According to ML-r²SCAN+rVV10, ordered Si₂Te₃.₅Se₀.₅Mo (P4/mmm, No. 123) (temperature: 300) has a Tr(κL)/3 of the isotopically pure material at 300 K (BTE, r2SCAN functional) of 10.3 W/(m K).

At the ML-DFT-r2SCAN level, Y5Mg4Al (P4/mmm) shows a resistivity ρ at 300 K of 45.3 μΩ cm.

At the ML-r²SCAN+rVV10 level, TlGeAsTe3 (P21/m) shows a CBM effective mass of 0.205 mₑ.

At the ML-r²SCAN+rVV10 level, BL HfTe₃ (remark: this method failed a lab check) shows an ideal work of separation of 0.381 J/m^2.